Rough figures, taken from calculations and perturbed at random

According to approximate HSE06, titanium replacing a hafnium atom paired with an oxygen interstitial in polar orthorhombic HfO2 has an association energy for Ti_Hf(0) + O_i(-2) → Ti_Hf–O_i(-2) of 0.28 eV.

At the approximate HSE06 level, the C_O-F_i pair in α-quartz SiO2 (remark: C_O–F_i can rearrange into a lower defect; F_i can rearrange into a lower defect) shows a neutral complex dissociation energy of 4.39 eV.